ML-r2SCAN+rVV10 gives the (131) surface of HfO2 (space group C2/m) an ionization energy of 6.9 eV.
ML-DFT (r2SCAN) predicts that the (201) B8Sb4Pb4O15 surface (space group Cmmm, No. 65) has an ionization energy of 4.7 eV.
ML-r2SCAN+rVV10 gives the (1-10) C12H9BrClN3O4 surface (space group P-1, No. 2) an ionization energy of 5.8 eV.
ML-r2SCAN+rVV10 predicts that the (221) luzonite-type InGa3As4 surface has an ionization energy of 5.1 eV.
ML-DFT (r2SCAN) gives the (10-10) B3Te2SeN surface (space group R-3m, No. 166) an ionization energy of 5.0 eV.
ML-r2SCAN+rVV10 gives the (100) surface of Zn3B2Te6Se3 (space group Pmm2) an ionization energy of 5.0 eV.
ML-r2SCAN+rVV10 gives the (10-13) NaSc2PS2 surface (space group P-3m1, No. 164) an ionization energy of 4.6 eV.
ML-DFT (r2SCAN) gives the (100) CaTi(PO4)2 surface (space group C2/c, No. 15) an ionization energy of 5.6 eV.